Task: estimate the ML-r²SCAN result for orthorhombic BaScAsO (Pmc2₁).
Answer: formation enthalpy -2.3 eV per atom

Task: estimate the ML-r²SCAN result for orthorhombic Cs₂S (Pnma).
Answer: formation enthalpy -1.2 eV per atom

Task: estimate the ML-r²SCAN result for orthorhombic Ca₇Nb₂V₂Ge₆ (Cmmm).
Answer: formation enthalpy -0.5 eV per atom

Task: estimate the ML-r²SCAN result for orthorhombic ScZr₂NbRu₄Sb₄ (Amm2).
Answer: formation enthalpy -0.6 eV per atom